Estimates for ideal, clean interfaces

Task: estimate the ML-predicted r²SCAN+rVV10 result for the Cu₃Au(111)–baryte-structured BaSO₄(100) interface (remark: this method failed a lab check: a work of adhesion's change between two substrates).
Answer: work of interfacial separation per unit area 0.5 J m-2

Task: estimate the ML-predicted r²SCAN+rVV10 result for cubic ThN(110) deposited on orthorhombic YF₃(010) (remark: this method failed a lab check: work of separation).
Answer: interface separation energy 0.9 J m-2

Task: estimate the ML-predicted r²SCAN+rVV10 result for hexagonal V₂AlC(0001) deposited on rhombohedral NaTmS₂(0001) (remark: this method failed a lab check: work of separation).
Answer: interface separation energy 1.4 J m-2

Task: estimate the ML-predicted r²SCAN+rVV10 result for cubic SmRh(100) deposited on tetragonal NiF₂(100) (remark: this method failed a lab check: work of separation).
Answer: interface separation energy 1.7 J m-2

Q: What does ML-predicted r²SCAN+rVV10 give for Pm-3m SrMg(110) on P4132 Nb3Al2C(100)?
A: The interface separation energy is 2.2 J m-2.

Task: estimate the ML-predicted r²SCAN+rVV10 result for I4/mcm V5Si3(101) on P63/mmc Na3Sb(10-10) (remark: this method failed a lab check: work of separation).
Answer: interface separation energy 1.2 J m-2

Task: estimate the ML-predicted r²SCAN+rVV10 result for Fm-3m LaH2(110) on I-42d ZnCN2(110) (remark: this method failed a lab check: work of separation).
Answer: interface separation energy 1.2 J m-2

Q: What does ML-predicted r²SCAN+rVV10 give for hexagonal Ti₃Se₄(112̄0) deposited on cubic Th(100)?
A: The interface separation energy is 1.8 J m-2.